# ML estimates for possibly hypothetical materials

With ML-r2SCAN+rVV10 with HSE06 band edges, we obtain for the Zr(0001)/Ca-terminated CaZrO3(010) interface an electron Schottky barrier of 0.9 eV. Calculations on strontium metaantimonate(11-22) surface (space group #162) with ML-r2SCAN meta-GGA yield an ionization potential (IP) of 6.8 eV. Calculations on ZnBeSi2N4 (space group #82) with ML-r2SCAN meta-GGA yield a static dielectric constant of 9. Calculations on Tl2Cd7Cu8Si3Po3S17 (space group #4) with ML-HSE06 hybrid DFT yield an ε∞ of 7.0. Calculations on LuHS (space group #187) with ML-r2SCAN meta-GGA yield an E_f of -1.7 eV atom⁻¹. With ML-r2SCAN+rVV10, we obtain for DyZnSnAsP6(110) surface (space group #1) a surface energy σ of 0.8 J/m2. Calculations on AlSb0.4375As0.5625/In0.5625Al0.4375P0.625Sb0.375, (001) orientation, at the in-plane lattice constant of GaAs with ML-HSE06 + SOC (remark: this method failed a lab check) yield a valence band offset of the first layer with respect to the second layer of -0.2 eV. With ML-HSE06 hybrid DFT, we obtain for TlY3Te5 (space group #12) an E_f of -1.5 eV atom⁻¹. Calculations on a-Al0.47Ba0.38Sr0.08Hf0.07O1.305 with ML-r2SCAN with HSE06's shift (remark: a learned potential made the glass; this method failed a lab check) yield a predicted Eg (Tauc) of 5.1 eV. Calculations on Ag2HgGeS4(103) surface (space group #121) with ML-r2SCAN meta-GGA yield a surface energy σ of 0.4 J/m2. Calculations on Ca2Co4Sn3Ge (space group #115) with ML-HSE06 hybrid DFT yield a predicted band gap Eg of 0.0 eV. With ML-r2SCAN+rVV10, we obtain for the (011) surface of CsP (space group P212121) (from the bulk band edges) an ionization potential (IP) of 1.7 eV. With ML-r2SCAN+rVV10, we obtain for iridium diselenide (space group #62) (calculated at 300 K) a lattice thermal conductivity without isotope scattering of 15 W/mK. Calculations on LaY4AlO9(20-1) surface (space group #14) with ML-r2SCAN+rVV10 yield an ionization potential (IP) of 5.6 eV. With an ML model of a dielectric-dependent hybrid + SOC, we obtain for La0.5Bi0.5ScO3/KTa0.25Sb0.75O3 on LaInO3(001) (remark: this method failed a lab check) a conduction band offset of the second layer with respect to the first layer of -2.5 eV. Calculations on Lu2P2O7 (space group #15) with ML-r2SCAN+U yield an incompressibility of 108 GPa. Calculations on a neutral Ca vacancy in SrCaGe (space group Pnma) (Ca-rich) with ML-r2SCAN meta-GGA yield a defect formation enthalpy ΔHf of 2.6 eV. Calculations on Na2MgSe2 (space group #72) with ML-r2SCAN+rVV10 yield an effective mass of electrons of 0.24 m_e. With ML-r2SCAN meta-GGA, we obtain for LaRhGa4 (space group Pmma) a Drude plasma energy ħΩ_p of 3.0 eV. With ML-r2SCAN meta-GGA, we obtain for a dilute Al solute in Ni (space group Fm-3m) a heat of solution ΔH_sol from the pure element of -1.5 eV. With ML-HSE06 hybrid DFT, we obtain for MgHfF6 (space group #225) an ε∞ of 1.9. Calculations on rhombohedral Y2C(0001) on fcc Au(100), coincidence cell 2 with ML-r2SCAN+rVV10 (remark: this method failed a lab check) yield an interface separation energy of 3.7 J/m2. Calculations on CsScF4(100) surface (space group #63) with ML-r2SCAN+rVV10 yield an ionization potential (IP) of 7.4 eV. With ML-HSE06 on a learned potential's paths, we obtain for Cu_i diffusion in copper scandium oxide (space group #166) (ion charge: 1, path: the easiest) a diffusion barrier of 0.3 eV.